SiSnMoO₆ (P3) was studied in ML-r2SCAN, where its modulus of rigidity (G) equals 105 GPa.

Within ML-r2SCAN, Hf₃TiCrN₅ (I4/mmm) is found to have a modulus of rigidity (G) of 177 GPa.

Within ML-r2SCAN, TiZn₃ (P3̄m1) is found to have a modulus of rigidity (G) of 43.6 GPa.

K₂Zr₂S₅ (Cmce) was studied in ML-r2SCAN+rVV10, where its modulus of rigidity (G) equals 20.4 GPa.